Estimates from a network trained on simulations for materials that may not exist

Within ML-r²SCAN+U and HSE06, Ba2CoCr8O21Ru4 (#176) is found to have a static relative permittivity of 14.0.

Within ML-r²SCAN, Ga3ScP4 (P-43m) is found to have a static relative permittivity of 12.1.

Within ML-r²SCAN, Nd6CuIrC5O9 (Cc) is found to have a static relative permittivity of 18.5.

SrLaCuSeS2 (Cmcm) was studied in ML-r²SCAN and r²SCAN+rVV10, where its static relative permittivity equals 13.3.

calcium zinc tin fluoride (CaZnSn2F8) (#2) was studied in ML-r²SCAN and r²SCAN+rVV10, where its static relative permittivity equals 17.9.

Within ML-r²SCAN, potassium strontium tantalum oxide (KSr2TaO5) (#71) is found to have a static relative permittivity of 21.0.

AlBCu2Se4 (#82) was studied in ML-r²SCAN and r²SCAN+rVV10, where its static relative permittivity equals 9.1.

Gd3In2Mg2O10Tl (#2) was studied in ML-r²SCAN and HSE06, where its static relative permittivity equals 22.4.